# Learned estimates of DFT results for possibly hypothetical materials

We ran ML-r2SCAN on melt-quenched amorphous Zn0.86In0.14O1.07 (remark: a learned potential made the glass) and found that its low-frequency dielectric constant is 13.
When the strontium self-interstitial in rhombohedral ordered Ca0.5Sr0.5SnO3 (space group #148) is calculated with ML-HSE06 (remark: further charges may be stable), the (+/0) CTL above the VBM is 4.4 eV.
We ran ML-r2SCAN on a neutral silver vacancy defect in monoclinic SrAg3Sn (space group #8) (Ag-rich regime) and found that its formation energy E_f is 0.4 eV.
We ran ML-HSE06+SOC on the interface of In0.375Ga0.625As0.9375Sb0.0625 with InAs, strained to In0.625Al0.375As (001) (remark: this method failed a lab check) and found that its conduction band offset Ec(second layer) − Ec(first layer) is -0.1 eV.